Output of a DFT surrogate (not calculations):

Task: estimate the ML-DFT (r2SCAN) result for a (0 1 0)-oriented surface of orthorhombic NaTa₃O₈ (sodium tantalum oxide) (space group Cmcm).
Answer: IP 6.87 eV

Q: What does ML-r2SCAN+U+rVV10 give for a (0 0 1)-oriented surface of triclinic Cs₂Li₂Ni₃Mn₂O₆(VO₄)₂ (space group P1̄)?
A: The IP is 3.32 eV.

Q: What does ML-r2SCAN+rVV10 give for a (0001)-oriented surface of rhombohedral Tl₂SrTe₂ (thallium strontium telluride) (space group R3̄m)?
A: The IP is 3.85 eV.

Task: estimate the ML-DFT (r2SCAN) result for a (1 0 1̄)-oriented surface of monoclinic Al₃Ga₄Ag₈BO₁₆ (space group P2₁).
Answer: IP 5.68 eV

Q: What does ML-r2SCAN+rVV10 give for the (011) surface of CaIn2S4 (space group Cccm)?
A: The IP is 6.69 eV.

Task: estimate the ML-r2SCAN+rVV10 result for a (1 0 2)-oriented surface of tetragonal Cd₄TeSe₂S (space group I4̄2m).
Answer: IP 5.89 eV

Task: estimate the ML-r2SCAN+rVV10 result for a (101̄0)-oriented surface of hexagonal BaAl₁₂O₁₉ (barium aluminum oxide) (space group P6₃/mmc).
Answer: IP 5.69 eV

Q: What does ML-DFT (r2SCAN) give for a (0 1 1̄)-oriented surface of triclinic Gd₈Lu₇RhO₂₄ (gadolinium lutetium rhodium oxide) (space group P1̄)?
A: The IP is 4.84 eV.

Task: estimate the ML-DFT (r2SCAN) result for a (1 0 0)-oriented surface of tetragonal Na₂SrSnSe₄ (sodium strontium tin selenide) (space group I4̄2m).
Answer: IP 6.27 eV

Q: What does ML-DFT (r2SCAN) give for a (112̄0)-oriented surface of rhombohedral Mg₃AlAsSe₃ (space group R3m)?
A: The IP is 5.75 eV.

Q: What does ML-DFT (r2SCAN) give for a (0001)-oriented surface of hexagonal AlNbO₃ (aluminum niobium oxide) (space group P6̄m2)?
A: The IP is 4.77 eV.

Q: What does ML-r2SCAN+U give for a (0 0 1)-oriented surface of tetragonal tungstic oxide (WO₃) (space group P4/ncc)?
A: The IP is 8.10 eV.

Task: estimate the ML-DFT (r2SCAN) result for a (0 1 0)-oriented surface of monoclinic Sr₂BPF₄ (space group P2₁/c).
Answer: IP 3.99 eV

Task: estimate the ML-DFT (r2SCAN) result for a (0 1 1̄)-oriented surface of triclinic Li₆(CO₄)(CO₃) (space group P1̄).
Answer: IP 5.41 eV

Task: estimate the ML-DFT (r2SCAN) result for a (0 0 1)-oriented surface of tetragonal copper tantalum telluride (Cu₃TaTe₄) (space group P4̄2m).
Answer: IP 4.62 eV

Task: estimate the ML-r2SCAN+rVV10 result for the (112) surface of RbNaSe (space group P4/nmm).
Answer: IP 3.57 eV

Q: What does ML-DFT (r2SCAN) give for a (1 0 0)-oriented surface of orthorhombic In₃AlSe₃ (indium aluminum selenide) (space group Pnnm)?
A: The IP is 4.83 eV.

Q: What does ML-DFT (r2SCAN) give for a (112̄0)-oriented surface of rhombohedral KSbS₂ (space group R3m)?
A: The IP is 4.34 eV.

Task: estimate the ML-DFT (r2SCAN) result for a (1 0 0)-oriented surface of orthorhombic Al₄MnO₇ (aluminum manganese oxide) (space group Pmn2₁).
Answer: IP 5.33 eV

Q: What does ML-r2SCAN+rVV10 give for a (0 1 1)-oriented surface of monoclinic Ni(Mn₄H₈O₂)Cl₂·2H₂O (space group P2₁/c)?
A: The IP is 4.27 eV.

Q: What does ML-DFT (r2SCAN) give for the (11-22) surface of Sr2Ca4Zn3Si6O21 (space group P312)?
A: The IP is 5.85 eV.

Q: What does ML-DFT (r2SCAN) give for a (0 1 0)-oriented surface of monoclinic BaMnSc₂S₅ (barium manganese scandium sulfide) (space group C2/m)?
A: The IP is 5.20 eV.

Q: What does ML-DFT (r2SCAN) give for a (0 0 1)-oriented surface of monoclinic Ca₂WTeO₈ (space group P2/c)?
A: The IP is 7.19 eV.

Q: What does ML-r2SCAN+rVV10 give for a (1 0 2)-oriented surface of tetragonal ordered BeTe₀.₂₅S₀.₇₅ (space group I4̄2m)?
A: The IP is 6.24 eV.

Task: estimate the ML-DFT (r2SCAN) result for a (1 1 2̄)-oriented surface of monoclinic Sr₅Ge₂N₆ (space group C2/c).
Answer: IP 2.62 eV

Task: estimate the ML-r2SCAN+rVV10 result for a (0 1 0)-oriented surface of orthorhombic Cd₂BeSe₃ (cadmium beryllium selenide) (space group Imm2).
Answer: IP 6.03 eV

Q: What does ML-DFT (r2SCAN) give for a (0 0 1)-oriented surface of orthorhombic Na₂CuH₄ (sodium copper hydride) (space group Pnma)?
A: The IP is 3.98 eV.

Q: What does ML-r2SCAN+rVV10 give for a (0 1 0)-oriented surface of monoclinic C₂H₆N₈O₃Pb (space group P2₁/c)?
A: The IP is 6.21 eV.

Task: estimate the ML-r2SCAN+rVV10 result for a (2 1 0)-oriented surface of orthorhombic Au₂SiS₃ (space group Pnnm).
Answer: IP 6.09 eV

Q: What does ML-DFT (r2SCAN) give for a (0 0 1)-oriented surface of monoclinic ordered ZnI₂.₅Br₀.₅ (space group P2₁/m)?
A: The IP is 6.27 eV.

Q: What does ML-DFT (r2SCAN) give for a (1 0 0)-oriented surface of orthorhombic Si₃Sb₄ (space group Pnma)?
A: The IP is 4.70 eV.

Task: estimate the ML-r2SCAN+rVV10 result for a (5 3 0)-oriented surface of orthorhombic ZnBe₄Se₅ (zinc beryllium selenide) (space group Cmc2₁).
Answer: IP 6.25 eV